Crystal, Space group, Theory, Magnetic moment [μB per atom]
La3Si3Cl2, C2/m, ML-r2SCAN+rVV10, 0.000